| formula | space group | functional | result |
|---|---|---|---|
| HfTiPt2O6 | R3 | ML-DFT (r2SCAN) | r2SCAN high-frequency relative permittivity 8.5 |
| Ba5ZrAl2As6 | P-1, No. 2 | ML-r2SCAN+rVV10 | shear modulus 21.6 GPa |